ML-DFT-HSE06 gives amorphous Sr59Si22Ti19 oxynitride with 39% N (remark: a learned potential made the glass) an estimated gap with tail states of 3.16 eV.

ML-r2SCAN+D3 predicts that amorphous Ge50Si8Se42 (remark: a learned potential made the glass) has a formation energy per atom (ΔE<sub>f</sub>) of -0.09 eV/atom.

ML-r2SCANh predicts that BaCa(O2)2 (space group C2, No. 5) (remark: without LO-TO splitting) has an ω<sub>max</sub>(Γ) of 923 cm^-1.

ML-DFT-r2SCAN gives As<sub>4</sub>O<sub>6</sub> (space group No. 69) (remark: without LO-TO splitting) an ω<sub>max</sub>(Γ) of 831 cm^-1.